monoclinic Tc2CuTlO8 (C2/m), at T = 300 K; ML-r²SCAN; k_L (no isotope scattering): 0.8 W/m·K
ZrSiTe (P4/nmm), (001) surface; ML-GGA-PBEsol; work function φ: 4.9 eV
Ti2AsPO9 (R3); ML-r²SCAN (remark: without LO-TO splitting); highest phonon wavenumber at q = 0 (without LO–TO splitting): 1126 cm-1
rhombohedral Zn2Mg8Ba7Sb7Cl13 (R-3m), (0001) facet, from the bulk band edges; ML-HSE; valence band maximum below the vacuum level: 4.3 eV